# Machine-learning estimates

crystal; symmetry; system; theory; remark; result
Hf4CuAgSb8; C2/m; -; ML-r²SCAN+rVV10; -; second-order elastic constant C33 145 GPa
Y2O2Te; I4/mmm; O antisite on the Te site; ML-r²SCAN with HSE06 band edges; further charges may be stable; acceptor level (1−/0) below Ec 0.01 eV